Estimates, from a fitted model

For each compound: ML-estimated modulus of compression [GPa]; ML-estimated ΔH_f [eV/at.]; ML-estimated Debye temperature [K]; ML-estimated thermal conductivity [W/(m K)]; ML-estimated melting point T_m [K]
InCrSnF8 = 36.9 -2.6 260 1.05 802
In7S2.82O0.18 = 40.5 -0.39 190 0.70 730
W5Si2 = 307 -0.15 420 19.4 2610
Ba0.1Fe0.9F2 = 85 -2.7 390 2.36 1265
Lu2Pb2O7 = 168 -2.3 350 1.47 1822
CaHfF6 = 44.6 -4.1 300 4.52 1424
InMoN3 = 89 -0.10 360 11.7 1407
Ba2MgNi2(BiO4)2 = 85 -2.0 300 1.54 1570
HoPO3 = 110 -3.2 390 3.72 1574
Al0.28B0.72O2H = 51 -2.2 620 3.34 747
Ba0.02Ca0.98Sn2F6 = 24.3 -2.9 240 1.11 732